Surrogate-model predictions

Within ML-estimated r²SCAN+rVV10, a MgSiAs2(101) [I-42d]/CuI(100) [F-43m] stack is found to have an interfacial work of separation of 0.67 J/m2. Within ML-estimated r²SCAN+rVV10, a Hf3Te2(001) [I4/mmm]/YSi2(10-11) [P6/mmm] stack is found to have an interfacial work of separation of 0.45 J/m2. a CdZnTe2(100) [P-4m2] [zincblende (110)]/ZnCl2(010) [Pna2_1] stack was studied in ML-estimated r²SCAN+rVV10, where its interfacial work of separation equals 0.48 J/m2. a Co2MnGe(110) [Fm-3m]/Al(100) [Fm-3m] stack was studied in ML-estimated r²SCAN+rVV10, where its interfacial work of separation equals 3.38 J/m2. P-3m1 Ag2F(10-10) on P21/c MoO2(100) was studied in ML-estimated r²SCAN+rVV10, where its interfacial work of separation equals 1.58 J/m2. Within ML-estimated r²SCAN+rVV10, Pm-3m LaSn3(100) on Pm-3m LaPb3(100) is found to have an interfacial work of separation of 1.79 J/m2. a RuAl(100) [Pm-3m]/WB2(10-12) [P6_3/mmc] stack was studied in ML-estimated r²SCAN+rVV10, where its interfacial work of separation equals 5.57 J/m2. Within ML-estimated r²SCAN+rVV10, a Ru(0001) [P6_3/mmc]/InSiTe3(0001) [P-31m] stack (remark: this method failed a lab check: work of separation) is found to have an interfacial work of separation of 1.83 J/m2.